Machine-learning estimates, not calculations

Task: estimate the ML-estimated r²SCAN+rVV10 result for a film of trigonal PdTe2(0001) on trigonal Li2CeP2(0001) (remark: this method failed a lab check: work of separation).
Answer: interfacial work of separation 0.7 J/m2

Q: What does ML-estimated r²SCAN+rVV10 give for a film of orthorhombic PtSi(100) on monoclinic Pb2O3(10-2) (remark: this method failed a lab check: work of separation)?
A: The interfacial work of separation is 2.6 J/m2.

Q: What does ML-estimated r²SCAN+rVV10 give for a film of cubic Bi2Ru2O7(100) on cubic KI(100) (remark: this method failed a lab check: work of separation)?
A: The interfacial work of separation is 0.6 J/m2.

Task: estimate the ML-estimated r²SCAN+rVV10 result for a film of cubic ScAl3(100) on rhombohedral Y2C(10-14).
Answer: interfacial work of separation 2.1 J/m2

Task: estimate the ML-estimated r²SCAN+rVV10 result for a film of cubic LuPd(110) on TaN(11-20) (P-62m).
Answer: interfacial work of separation 2.9 J/m2

Task: estimate the ML-estimated r²SCAN+rVV10 result for Ca(111) on TaB(111) (CrB structure) (remark: this method has passed no lab check, and failed one on pairs that react).
Answer: interfacial work of separation 2.4 J/m2

Task: estimate the ML-estimated r²SCAN+rVV10 result for P3221 SiO2(10-11) on I-42d CuGaTe2(110).
Answer: interfacial work of separation 1.1 J/m2

Q: What does ML-estimated r²SCAN+rVV10 give for a film of cubic PbTiO3(110) on orthorhombic NdScO3(100)?
A: The interfacial work of separation is 2.8 J/m2.

Task: estimate the ML-estimated r²SCAN+rVV10 result for Pm-3m Ni3Si(111) on Fm-3m NiSi2(111).
Answer: interfacial work of separation 3.3 J/m2

Q: What does ML-estimated r²SCAN+rVV10 give for a film of cubic V3Si(100) on orthorhombic GeSe(100) (remark: this method failed a lab check: work of separation)?
A: The interfacial work of separation is 2.5 J/m2.

Task: estimate the ML-estimated r²SCAN+rVV10 result for a film of cubic LuMg(100) on tetragonal ZnGeP2(100) (remark: this method failed a lab check: work of separation).
Answer: interfacial work of separation 3.5 J/m2

Task: estimate the ML-estimated r²SCAN+rVV10 result for a film of cubic Au(110) on tetragonal MgSb2O6(101) (remark: this method failed a lab check: work of separation).
Answer: interfacial work of separation 0.8 J/m2

Q: What does ML-estimated r²SCAN+rVV10 give for P42/nmc HfO2(001) on C2221 Y3TaO7(010)?
A: The interfacial work of separation is 1.9 J/m2.

Q: What does ML-estimated r²SCAN+rVV10 give for a film of cubic V(110) on tetragonal CuInSe2(101) (remark: this method failed a lab check: work of separation)?
A: The interfacial work of separation is 2.7 J/m2.

Q: What does ML-estimated r²SCAN+rVV10 give for a film of trigonal SiTe2(0001) on trigonal La2O3(0001) (remark: this method failed a lab check: work of separation)?
A: The interfacial work of separation is 0.5 J/m2.

Q: What does ML-estimated r²SCAN+rVV10 give for a film of hexagonal YGa2(11-20) on cubic PdGa(100)?
A: The interfacial work of separation is 2.3 J/m2.

Task: estimate the ML-estimated r²SCAN+rVV10 result for a film of tetragonal K2UO4(001) on cubic MgSe(100).
Answer: interfacial work of separation 0.3 J/m2

Q: What does ML-estimated r²SCAN+rVV10 give for Cmcm YGe(001) on Fm-3m Ir(110)?
A: The interfacial work of separation is 4 J/m2.

Q: What does ML-estimated r²SCAN+rVV10 give for a film of cubic LaCd(100) on cubic Fe(100)?
A: The interfacial work of separation is 2.4 J/m2.

Task: estimate the ML-estimated r²SCAN+rVV10 result for a film of rhombohedral NaTmS2(10-14) on cubic SrTiO3(110).
Answer: interfacial work of separation 0.9 J/m2

Q: What does ML-estimated r²SCAN+rVV10 give for a film of hexagonal MoC(10-11) on trigonal Ge2Sb2Te5(0001) (remark: this method failed a lab check: work of separation)?
A: The interfacial work of separation is 1.6 J/m2.

Task: estimate the ML-estimated r²SCAN+rVV10 result for a film of rhombohedral PtCoO2(01-12) on cubic LuPd(100).
Answer: interfacial work of separation 3.9 J/m2

Q: What does ML-estimated r²SCAN+rVV10 give for a film of cubic PtIn2(111) on cubic ThTe(110)?
A: The interfacial work of separation is 1.6 J/m2.

Q: What does ML-estimated r²SCAN+rVV10 give for P4/mmm NbIr(110) on Pnnm NiSb2(010)?
A: The interfacial work of separation is 2.7 J/m2.

Task: estimate the ML-estimated r²SCAN+rVV10 result for I4/mcm CoSn2(110) on Fm-3m ZrO2(110) (remark: this method failed a lab check: work of separation).
Answer: interfacial work of separation 0.8 J/m2

Task: estimate the ML-estimated r²SCAN+rVV10 result for a film of rhombohedral B6P(10-11) on rhombohedral MgPdF6(01-12).
Answer: interfacial work of separation 2.9 J/m2

Q: What does ML-estimated r²SCAN+rVV10 give for a film of tetragonal TiAl(110) on orthorhombic Ag3Sn(100)?
A: The interfacial work of separation is 2.3 J/m2.

Task: estimate the ML-estimated r²SCAN+rVV10 result for a film of hexagonal Os(0001) on tetragonal BaTiO3(110) (remark: this method failed a lab check: work of separation).
Answer: interfacial work of separation 1.3 J/m2

Q: What does ML-estimated r²SCAN+rVV10 give for P63/mcm Sc5Si3(10-10) on Pm-3m CsPbF3(110) (remark: this method failed a lab check: work of separation)?
A: The interfacial work of separation is 1.4 J/m2.

Task: estimate the ML-estimated r²SCAN+rVV10 result for a film of orthorhombic Ag2SO4(111) on cubic LiF(100).
Answer: interfacial work of separation 0.4 J/m2

Task: estimate the ML-estimated r²SCAN+rVV10 result for a film of tetragonal WSi2(110) on cubic TiW(111) [bcc (111)].
Answer: interfacial work of separation 4.6 J/m2

Task: estimate the ML-estimated r²SCAN+rVV10 result for a film of orthorhombic CaNb2O6(100) on rhombohedral Ba3V2O8(01-12).
Answer: interfacial work of separation 1.2 J/m2